According to ML-HSE06 hybrid DFT, MnAlAs2 (space group Pnnm, #58) has a predicted band gap of 0.00 eV.
According to ML-r2SCAN meta-GGA, NH4RbBr2 (space group I41/amd) has an ε_inf of 2.65.
At the ML-r2SCAN+rVV10 with HSE06 band edges level, Ta(110) on La2SiO5(−101) (X1 oxyorthosilicate structure) shows a barrier height Φ_Bn of 2.02 eV.
At the ML model of a dielectric-dependent hybrid with spin–orbit coupling level, the SrHfO3–AgNbO3 heterointerface grown on BiInO3(001) (remark: this method failed a lab check) shows a conduction band offset of AgNbO3 with respect to SrHfO3 of -2.98 eV.